Rough figures, taken from calculations and perturbed at random

## monoclinic HfO2, indium at a hafnium site paired with a Li_i interstitial
approximate HSE06 results
binding energy (positive if they attract) (Fermi level at mid-gap): 0.52 eV